Within ML-r2SCAN meta-GGA, CuGaTeO (Cc) is found to have a strongest infrared line's intensity of 487 km/mol.
Within ML-r2SCAN and HSE06, KLi2O2 (Imma) is found to have a strongest infrared line's intensity of 519 km/mol.
Within ML-r2SCAN meta-GGA, Al5In3Sb4P4 (Pccm) is found to have a strongest infrared line's intensity of 1198 km/mol.
CsRbSnS3 (C2/m) was studied in ML-r2SCAN+rVV10 and r2SCAN, where its strongest infrared line's intensity equals 278 km/mol.
MgGdSN (Pmc21) was studied in ML-r2SCAN meta-GGA, where its strongest infrared line's intensity equals 915 km/mol.
CaMgPd3O8 (R-3m) was studied in ML-r2SCAN+U and HSE06, where its strongest infrared line's intensity equals 4015 km/mol.
Within ML-r2SCAN meta-GGA, monazite-type SrSeO4 is found to have a strongest infrared line's intensity of 446 km/mol.
Within ML-r2SCAN meta-GGA, Sr3AlN3 (P63/m) is found to have a strongest infrared line's intensity of 2223 km/mol.
PdGe3S4 (Pm) was studied in ML-r2SCAN+rVV10 and r2SCAN, where its strongest infrared line's intensity equals 954 km/mol.
HfGe2F8 (C2/m) was studied in ML-r2SCAN+rVV10 and HSE06, where its strongest infrared line's intensity equals 993 km/mol.
CrCo(PO4)2F2 (P-1) was studied in ML-r2SCAN+U and HSE06, where its strongest infrared line's intensity equals 4323 km/mol.
Within ML-r2SCAN meta-GGA, Y4Be4Cd12Ga3B9S40 (P-1) is found to have a strongest infrared line's intensity of 2186 km/mol.